Machine-learning estimates for possibly hypothetical materials (not calculations).

ML-r²SCAN+rVV10 predicts that a film of Ir (001) on zircon-structured YVO4 (100) has an interlayer distance at the interface of 1.8 Å.
ML-r²SCAN+rVV10 predicts that a film of AgMg (110) on Ti-terminated aluminium diboride-structured TiB2 (0001) has an interlayer distance at the interface of 2.4 Å.
ML-r²SCAN+rVV10 predicts that a film of Ta (110) on zircon-structured YPO4 (100) has an interlayer distance at the interface of 2.0 Å.
ML-r²SCAN+rVV10 gives Ag(111) on Ti-ended Ti2SC(0001) (211 MAX structure) an interlayer distance at the interface of 2.5 Å.
ML-r²SCAN+rVV10 predicts that a film of V (110) on Sr-terminated orthorhombic perovskite-structured SrZrO3 (101) has an interlayer distance at the interface of 2.4 Å.
ML-r²SCAN+rVV10 predicts that a film of Cd (0001) on α-MoB-structured MoB (110) has an interlayer distance at the interface of 2.1 Å.
ML-r²SCAN+rVV10 predicts that a film of Ag (111) on rock salt-structured NbC (001) has an interlayer distance at the interface of 2.6 Å.
ML-r²SCAN+rVV10 predicts that a film of Bi (0001) on Mo-terminated CuAl2-structured Mo2B (001) has an interlayer distance at the interface of 2.3 Å.
ML-r²SCAN+rVV10 predicts that a film of Sb (0001) on ZrO2 (210) (polar orthorhombic hafnia type) has an interlayer distance at the interface of 2.3 Å.
ML-r²SCAN+rVV10 gives a film of Sb (0001) on cubic perovskite-structured KTaO3 (110) an interlayer distance at the interface of 2.5 Å.
ML-r²SCAN+rVV10 predicts that a film of Al (111) on SrO-terminated cubic perovskite-structured SrTiO3 (001) has an interlayer distance at the interface of 2.5 Å.
ML-r²SCAN+rVV10 gives a film of TiAl (101) on rutile-structured RuO2 (101) an interlayer distance at the interface of 0.9 Å.
ML-r²SCAN+rVV10 predicts that a film of Al3Sc (111) on HfO2 (111) (baddeleyite type) has an interlayer distance at the interface of 1.6 Å.
ML-r²SCAN+rVV10 predicts that Be(0001) on ZrO2(100) (polar orthorhombic hafnia structure) has an interlayer distance at the interface of 1.6 Å.
ML-r²SCAN+rVV10 gives Ag(111) on KTaO3(110) (cubic perovskite structure) an interlayer distance at the interface of 2.2 Å.
ML-r²SCAN+rVV10 predicts that a film of Sb (0001) on antifluorite-structured Li2O (110) has an interlayer distance at the interface of 2.9 Å.